A fitted model's guesses:

We ran ML-r2SCAN on MnBAsO (Pmc2₁) and found that its shear modulus is 46.9 GPa.
We ran ML-r2SCAN with HSE06 band edges on the Mn_Bi defect in Bi₂Sr₂O₂Se₃ (C2/m) (in the growth regime where the defect forms most readily) (remark: further charges may be stable) and found that its formation energy with Fermi level in mid gap is 0.67 eV.
We ran ML-r2SCAN+rVV10 with HSE06 band edges on a FeNi₃(100)/CaNb₂O₄(010) Schottky contact (remark: this method failed a lab check) and found that its electron barrier is 2.07 eV.
When the neutral Vac_O defect in Mn₄Sm₈Ba₅O₂₁ (I4/m) (O-rich growth conditions) is calculated with ML-r2SCAN, the formation energy is 5.81 eV.
When the Ta₂O₅(100)/InGaSb₂(100) [zincblende (110)] interface is calculated with ML-r2SCAN+rVV10 (remark: this method failed a lab check), the work of separation is 0.40 J/m².
We ran ML-r2SCAN+rVV10 with HSE06 band edges on ZnTe(110) on top of Cu₂HgSiTe₄(110) and found that its valence offset (film less substrate) is -0.22 eV.
We ran ML-r2SCAN on InYLa₂ (P4mm) and found that its predicted band gap is 0.00 eV.
We ran ML-r2SCAN+rVV10 on the Ni(001)/HfC(001) (rock salt type) interface (remark: this method failed a lab check) and found that its work of separation is 3.36 J/m².
We ran ML-r2SCAN on Sr4Ag3Ge (R3m) and found that its predicted band gap is 0.00 eV.
When the Naᵢ defect in TaCu₂AgTe₂S₂ (I4̄m2) is calculated with an ML model of the study of a defect (r2SCAN, against HSE06's band edges) (remark: further charges may be stable), the defect's formation energy in mid-gap, under the growth that favours it is 1.44 eV.
We ran ML-r2SCAN0 on Na₂KBa₂W₂O₁₂V (P1̄) (remark: without LO-TO splitting) and found that its highest zone-center phonon frequency is 1014 cm⁻¹.
When Ba6GeO8 (Fm-3m) is calculated with ML-r2SCAN and r2SCAN+rVV10, the electronic permittivity is 3.77.
We ran ML-r2SCAN on a MgNi gate on a-ZrO₂, with 4.5 O/nm² at the interface (remark: a learned potential made the glass; this method failed a lab check) and found that its effective work function is 3.72 eV.
When Zr₄As₃Se (Cmmm) is calculated with ML-PBEsol, the formation energy is -1.26 eV per atom.
We ran ML-r2SCAN with HSE06 band edges on a TaC contact on AlAs(001) (remark: this method failed a lab check) and found that its electron barrier is 0.72 eV.
We ran ML-r2SCAN+rVV10 on the MgB₇(011)/MgH₂(110) interface (remark: this method failed a lab check) and found that its work of separation is 1.56 J/m².
When LaIn3O6 (P21/m) is calculated with ML-r2SCAN, the static dielectric constant is 17.0.
We ran ML-r2SCAN on yttrium-silicon glass (78 at.% Y and 22 at.% Si) (remark: a learned potential made the glass) and found that its density is 4.43 g/cm³.
We ran ML-r2SCAN on Ga₆Rh₄Y (P6̄m2) and found that its predicted band gap is 0.00 eV.
We ran ML-r2SCAN with HSE06 band edges on a Sc₅Si₃ contact on Si(110), with Zn segregation (remark: this method failed a lab check) and found that its electron barrier is 0.25 eV.
When Zr₃CaN (P2₁/c) is calculated with ML-r2SCAN, the formation energy is -0.68 eV per atom.
We ran an ML model of a dielectric-dependent hybrid + SOC on the SrSnO₃/LaScO₃ interface on Sr₀.₅Pb₀.₅Hf₀.₂₅Ti₀.₇₅O₃(001) (remark: this method failed a lab check) and found that its hole barrier from the first layer into the second is -0.81 eV.
When the In₀.₃₇₅Ga₀.₆₂₅As₀.₆₈₇₅Sb₀.₃₁₂₅/AlAs interface on InP(110) is calculated with ML-HSE06 + SOC (remark: this method failed a lab check), the hole barrier from the first layer into the second is 0.82 eV.
When VInMgS₄ (Imma) is calculated with ML-evGW0, the predicted band gap is 1.37 eV.